Estimates, from a fitted model

# ML-estimated band gap [electronvolts]
Cu1.83Ag0.2Zn1.04Ge0.66Si0.31Se4 is 1.5
Ho2Ge2Se7 is 1.6
SMnVO5 is 2.3
Ca0.5Sr0.5Co2O4 is 1.3
NaSi2P3 is 2.0
CuC2(ON)2 is 2.3
Cs3Sc2Br9 is 4.0
SrTa2P2O11 is 4.0
Ba2Ti2HoN5 is 1.7
Al0.1215Co0.0135Ga0.365In0.5P is 2.0
LaMg3As3 is 0.9
R-3m Bi0.05Yb0.95AgO2 is 3.5
Be2.95Zn0.05N2 is 3.8
CuGa0.99In0.01Se2 is 1.6
K4Zr2.85Nb0.15Se15 is 1.8
I4/mcm SrGa1.94Sc0.06Te4 is 1.0
Cu0.128Na0.192Bi2Se3 is 0.62
K2Mg3SiH15N9 is 4.3
Cu1.92Mn0.08O is 2.4
RbEu(WO4)2 is 4.0
I4/mmm Sr4.96Ba0.04Ti4O13 is 3.3
Na0.75Li0.25HoP2S6 is 2.8
LaP5Sn3 is 0.48
Ca2FeCl0.96H0.04O3 is 2.2